Surrogate-model predictions

Formula & Theory & Remark & Work of separation [J/m²] \\
\hline
Ru(10-10) [P6_3/mmc]/Cr3C(010) [Pnma] stack & estimated r²SCAN+rVV10 & - & 7.16 \\
YMg(100) [Pm-3m]/GaP(110) [F-43m] stack & estimated r²SCAN+rVV10 & this method failed a lab check: work of separation & 2.43 \\
P6/mmm SrPd5(10-10) on R-3m CaCN2(01-12) & estimated r²SCAN+rVV10 & this method failed a lab check: work of separation & 0.97 \\
Hf(10-11) [P6_3/mmc]/Pd2Ge(11-21) [P-62m] stack & estimated r²SCAN+rVV10 & - & 3.87 \\
PtSi(011)/Cr(110) interface & estimated r²SCAN+rVV10 & this method has passed no lab check, and failed one on pairs that react & 3.21 \\
Pm-3m TaIr3(100) on Pmmn TaNi3(010) & estimated r²SCAN+rVV10 & - & 5.37 \\
Ta6S(001) [C2/c]/HfZrO4(101) [P-1] [baddeleyite (-101)] stack & estimated r²SCAN+rVV10 & this method failed a lab check: work of separation & 2.48 \\
ZrB12(110) [Fm-3m]/CuGaS2(110) [I-42d] stack & estimated r²SCAN+rVV10 & this method failed a lab check: work of separation & 2.01 \\
P63/mcm Hf5Al3N(0001) on P-3m1 La2O3(01-11) & estimated r²SCAN+rVV10 & this method failed a lab check: work of separation & 1.85 \\
LaMg2(111) [Fd-3m]/Cr3Si(111) [Pm-3n] stack & estimated r²SCAN+rVV10 & - & 3.17 \\
LaCuO3(01-12) [R-3c]/BiO2(100) [C2/c] stack & estimated r²SCAN+rVV10 & this method failed a lab check: work of separation & 0.94 \\
SiO2(101) [I-42d]/P(010) [Cmce] stack & estimated r²SCAN+rVV10 & - & 0.86 \\
Pm-3m Pd3Sn(111) on Pm-3m TmIn3(111) & estimated r²SCAN+rVV10 & - & 2.43 \\
NdPt2(110) [Fd-3m]/PaIr3(110) [Pm-3m] stack & estimated r²SCAN+rVV10 & - & 4.42 \\
Imm2 Cu2SnTe3(101) on Fm-3m LiI(111) & estimated r²SCAN+rVV10 & this method failed a lab check: work of separation & 0.28 \\
NdGa2(0001) [P6/mmm]/TaS2(0001) [P6_3/mmc] stack & estimated r²SCAN+rVV10 & - & 2.42 \\
MgWO4(010)/Ca(111) interface & estimated r²SCAN+rVV10 & this method failed a lab check: a work of adhesion's change between two substrates & 1.21 \\
ScPt3(100) [Pm-3m]/Zr(10-11) [P6_3/mmc] stack & estimated r²SCAN+rVV10 & - & 5.38 \\
RbLuS2(10-14) [R-3m]/KBiS2(10-14) [R-3m] stack & estimated r²SCAN+rVV10 & - & 0.91 \\
R-3m NaTmS2(10-14) on Pnma SrHfO3(010) & estimated r²SCAN+rVV10 & - & 1.62 \\
CuAl2(110) [I4/mcm]/YH2(111) [Fm-3m] stack & estimated r²SCAN+rVV10 & - & 1.63 \\
I4/mmm SrO2(001) on Pm-3m PbTiO3(100) & estimated r²SCAN+rVV10 & - & 0.66 \\
Tl(0001) on Ta2Si(101) (CuAl2 structure) & estimated r²SCAN+rVV10 & this method has passed no lab check, and failed one on pairs that react & 1.68 \\
NiB(010) [Cmcm]/Au(110) [Fm-3m] stack & estimated r²SCAN+rVV10 & - & 2.73 \\